According to ML-DFT-r2SCAN, Tc₃Cl₈ in C2/m has a B0 of 13.2 GPa.